{"compound": "InGaAs (In fraction 0.9375)–AlGaSb (Al fraction 0.6875) heterointerface, (001) orientation, at the in-plane lattice constant of In0.625Al0.375As", "method": "ML-HSE06 + spin-orbit coupling", "remark": "this method failed a lab check", "valence-band edge of In0.9375Ga0.0625As above that of Al0.6875Ga0.3125Sb [eV]": -0.44}
{"compound": "CdS", "space_group": "F-43m, #216", "system": "Cd vacancy (V_Cd), defect formation energy minimized over growth conditions", "method": "ML-r2SCAN with HSE06 band edges", "remark": "further charges may be stable", "ΔHf (EF = E_VBM + Eg/2) [eV]": 2.22}
{"compound": "a-SiO2/a-HfO2 (oxide layer: 50% Po + 50% Ti)", "method": "ML-r²SCAN", "remark": "a learned potential made the glass; this method failed a lab check; the HfO2 is largely crystalline", "Vth change [V]": -0.741}
{"compound": "YZnPO", "space_group": "R-3m, #166", "system": "substitutional Mg impurity at the Y site (Mg_Y), defect formation energy minimized over growth conditions", "method": "ML-r2SCAN with HSE06 band edges", "remark": "further charges may be stable", "ΔHf (EF = E_VBM + Eg/2) [eV]": 0.56}